Neural-network predictions

Calculations on amorphous Ti0.87Ba0.13O1.87 with ML-r²SCAN with HSE06's shift (remark: a learned potential made the glass; this method failed a lab check) yield an estimated Tauc gap of 4.1 eV.
Calculations on amorphous TiO2/La2O3-doped ZrO2 (14.4 mol% TiO2 and 10.5 mol% La2O3) with ML-r²SCAN with HSE06's shift (remark: a learned potential made the glass; this method failed a lab check) yield an estimated Tauc gap of 4.6 eV.
Calculations on amorphous Al74Sr20P6 oxide with ML-r²SCAN with HSE06's shift (remark: a learned potential made the glass; this method failed a lab check) yield an estimated Tauc gap of 5.6 eV.
With ML-r²SCAN with HSE06's shift, we obtain for amorphous As34Sb17Se49 (remark: a learned potential made the glass; this method failed a lab check) an estimated Tauc gap of 1.3 eV.
With ML-r²SCAN with HSE06's shift, we obtain for amorphous Si0.7Zr0.25La0.05OxNy (N/(N+O) = 0.31) (remark: a learned potential made the glass; this method failed a lab check) an estimated Tauc gap of 4.1 eV.
With ML-r²SCAN with HSE06's shift, we obtain for amorphous SiO2-Ta2O5-SrO-B2O3 (24.1 mol% SrO, 15.8 mol% Ta2O5 and 10.8 mol% B2O3, balance SiO2) (remark: a learned potential made the glass; this method failed a lab check) an estimated Tauc gap of 5.3 eV.
Calculations on amorphous Ge34Sb16Se26Si24 with ML-r²SCAN with HSE06's shift (remark: a learned potential made the glass; this method failed a lab check) yield an estimated Tauc gap of 0.6 eV.
Calculations on amorphous Ge23As16S61 with ML-r²SCAN with HSE06's shift (remark: a learned potential made the glass; this method failed a lab check) yield an estimated Tauc gap of 2.2 eV.
With ML-r²SCAN with HSE06's shift, we obtain for amorphous Ge30Se42Te28 (remark: a learned potential made the glass; this method failed a lab check) an estimated Tauc gap of 1.0 eV.
With ML-r²SCAN with HSE06's shift, we obtain for amorphous Ge50S20Te23Se7 (remark: a learned potential made the glass; this method failed a lab check) an estimated Tauc gap of 0.6 eV.
Calculations on amorphous In14Se54S32 with ML-r²SCAN with HSE06's shift (remark: a learned potential made the glass; this method failed a lab check) yield an estimated Tauc gap of 1.4 eV.
Calculations on amorphous As42Ge25Te33 with ML-r²SCAN with HSE06's shift (remark: a learned potential made the glass; this method failed a lab check) yield an estimated Tauc gap of 0.6 eV.
Calculations on amorphous Si0.56Sr0.37Al0.07OxNy (N/(N+O) = 0.3) with ML-r²SCAN with HSE06's shift (remark: a learned potential made the glass; this method failed a lab check) yield an estimated Tauc gap of 4.9 eV.
Calculations on amorphous B2O3-SrO-Ta2O5-Al2O3 (41.7 mol% B2O3, 11 mol% Ta2O5 and 4.7 mol% Al2O3, balance SrO) with ML-r²SCAN with HSE06's shift (remark: a learned potential made the glass; this method failed a lab check) yield an estimated Tauc gap of 5.6 eV.
With ML-r²SCAN with HSE06's shift, we obtain for amorphous La2O3-Y2O3-Nb2O5 (37 mol% Y2O3 and 18 mol% Nb2O5, balance La2O3) (remark: a learned potential made the glass; this method failed a lab check) an estimated Tauc gap of 4.6 eV.
With ML-r²SCAN with HSE06's shift, we obtain for amorphous SiO2-TiO2-Nb2O5 (31.5 mol% TiO2 and 12.4 mol% Nb2O5, balance SiO2) (remark: a learned potential made the glass; this method failed a lab check) an estimated Tauc gap of 4.5 eV.